Estimates for ideal, clean interfaces

Formula & Theory & Remark & Work of separation W$_{sep}$ [J/m²] \\
\hline
SiO$_{2}$ (001) [P4$_{1}$2$_{1}$2] deposited on BiGaO$_{3}$ (100) & ML-r2SCAN+rVV10 & - & 2.35 \\
Pm-3m LiTl(110) on P42/n Nb3Si(110) & ML-r2SCAN+rVV10 & - & 2.29 \\
R32 Ni3S2(10-11) on Cmcm ScGe(001) & ML-r2SCAN+rVV10 & - & 1.63 \\
LaBi (100) deposited on InGaO$_{3}$ (10$\bar{1}$2) & ML-r2SCAN+rVV10 & this method failed a lab check: work of separation & 1.32 \\
TiRe (100) deposited on BaGeF$_{6}$ (11$\bar{2}$0) & ML-r2SCAN+rVV10 & this method failed a lab check: work of separation & 0.85 \\
Fm-3m Cu(111) on P-3m1 MgAl2C2(0001) & ML-r2SCAN+rVV10 & this method failed a lab check: work of separation & 2.03 \\
Fm-3m Pt(111) on Fddd TiGe2(111) & ML-r2SCAN+rVV10 & - & 3.63 \\
Fm-3m NdSb(100) on P42/mnm MnF2(100) & ML-r2SCAN+rVV10 & this method failed a lab check: work of separation & 1.03 \\
TiRu (100) deposited on Tm (0001) & ML-r2SCAN+rVV10 & - & 4.29 \\
I-42d AgGaSe2(101) on R-3m KTbS2(0001) & ML-r2SCAN+rVV10 & - & 0.28 \\
Y$_{4}$C$_{5}$ (110) deposited on SrCaSn (100) & ML-r2SCAN+rVV10 & this method failed a lab check: work of separation & 1.15 \\
Mg$_{2}$Sn (111) deposited on Ba$_{2}$NF (0001) & ML-r2SCAN+rVV10 & - & 0.93 \\